# Output of a DFT surrogate for known or invented materials (not first-principles results)

ML-r2SCAN+D3 run on a-As44Sb56 (remark: a learned potential made the glass) finished: predicted band gap excluding tail states = 1.08 eV
ML-HSE06 run on a-Sb16Si27Se26S31 (remark: a learned potential made the glass) finished: predicted band gap excluding tail states = 2.53 eV
ML-r2SCAN run on amorphous 73.2SiO2-23.7MgO-3.1La2O3 (mol%) (remark: a learned potential made the glass) finished: predicted energy gap including band tails = 4.35 eV
ML-HSE06 run on a-Ga6Si10Te84 (remark: a learned potential made the glass) finished: predicted band gap excluding tail states = 1.31 eV
ML-HSE06 run on a-Si0.69Ta0.31O1.411N0.496 (remark: a learned potential made the glass) finished: predicted energy gap including band tails = 3.42 eV
ML-r2SCAN run on amorphous Ga59Al41 oxide (remark: a learned potential made the glass) finished: predicted energy gap including band tails = 3.42 eV
ML-HSE06 run on amorphous 28.2Al2O3-48.7SiO2-23.1TiO2 (mol%) (remark: a learned potential made the glass) finished: predicted energy gap including band tails = 4.45 eV
ML-HSE06 run on a-As15Ge9Se53Te23 (remark: a learned potential made the glass) finished: predicted band gap excluding tail states = 1.88 eV
ML-HSE06 run on As10Si29Ga61 metallic glass (remark: a learned potential made the glass) finished: predicted band gap excluding tail states = 1.96 eV
ML-r2SCAN run on amorphous 37.7Y2O3-26.2Al2O3-24.6SiO2-11.5TiO2 (mol%) (remark: a learned potential made the glass) finished: predicted energy gap including band tails = 3.65 eV
ML-r2SCAN+D3 run on a-S21Si15Se33Te31 (remark: a learned potential made the glass) finished: predicted band gap excluding tail states = 1.39 eV
ML-r2SCAN run on amorphous Si83Ta9La8 oxide (remark: a learned potential made the glass) finished: predicted energy gap including band tails = 4.35 eV
ML-HSE06 run on amorphous 61.6Al2O3-17La2O3-21.4SiO2 (mol%) (remark: a learned potential made the glass) finished: predicted energy gap including band tails = 5.41 eV
ML-r2SCAN run on amorphous 73.9Sc2O3-19.1SrO-7SiO2 (mol%) (remark: a learned potential made the glass) finished: predicted energy gap including band tails = 3.99 eV
ML-HSE06 run on amorphous 75SiO2-25Sc2O3 (mol%) (remark: a learned potential made the glass) finished: predicted energy gap including band tails = 5.60 eV
ML-HSE06 run on a-S27As8Se65 (remark: a learned potential made the glass) finished: predicted band gap excluding tail states = 2.43 eV
ML-HSE06 run on amorphous 60Al2O3-22Ga2O3-18Y2O3 (mol%) (remark: a learned potential made the glass) finished: predicted energy gap including band tails = 4.95 eV
ML-HSE06 run on amorphous As80La20 oxide (remark: a learned potential made the glass) finished: predicted energy gap including band tails = 4.62 eV
ML-HSE06 run on amorphous 37SiO2-34SrO-29TiO2 (mol%) (remark: a learned potential made the glass) finished: predicted energy gap including band tails = 4.64 eV
ML-HSE06 run on amorphous 61.8MgO-33.5TeO2-4.7La2O3 (mol%) (remark: a learned potential made the glass) finished: predicted energy gap including band tails = 4.12 eV
ML-r2SCAN run on amorphous Si55Ti41Al4 oxide (remark: a learned potential made the glass) finished: predicted energy gap including band tails = 3.23 eV
ML-r2SCAN+D3 run on a-Ge21Ga3Si76 (remark: a learned potential made the glass) finished: predicted band gap excluding tail states = 1.71 eV
ML-r2SCAN run on a-Si0.49Al0.31Y0.2O1.004N0.494 (remark: a learned potential made the glass) finished: predicted energy gap including band tails = 3.52 eV
ML-r2SCAN+D3 run on a-Sb10Ge11Se69Te10 (remark: a learned potential made the glass) finished: predicted band gap excluding tail states = 1.37 eV
ML-r2SCAN run on amorphous 87SiO2-13Sc2O3 (mol%) (remark: a learned potential made the glass) finished: predicted energy gap including band tails = 4.41 eV
ML-r2SCAN run on a-Si0.62Ta0.19Al0.19O1.505N0.33 (remark: a learned potential made the glass) finished: predicted energy gap including band tails = 2.83 eV
ML-r2SCAN run on amorphous 77.3SiO2-17.2Al2O3-5.5Ta2O5 (mol%) (remark: a learned potential made the glass) finished: predicted energy gap including band tails = 4.09 eV
ML-r2SCAN run on amorphous 80SiO2-11SrO-9MgO (mol%) (remark: a learned potential made the glass) finished: predicted energy gap including band tails = 4.45 eV
ML-r2SCAN+D3 run on a-Si6Ge3Te75Se16 (remark: a learned potential made the glass) finished: predicted band gap excluding tail states = 1.00 eV
ML-HSE06 run on a-Se30Ge11Te59 (remark: a learned potential made the glass) finished: predicted band gap excluding tail states = 1.42 eV
ML-HSE06 run on a-Te0.73Ta0.27O1.158N0.651 (remark: a learned potential made the glass) finished: predicted energy gap including band tails = 2.64 eV
ML-r2SCAN run on a-Mg0.49Si0.43La0.08O1.015N0.303 (remark: a learned potential made the glass) finished: predicted energy gap including band tails = 3.28 eV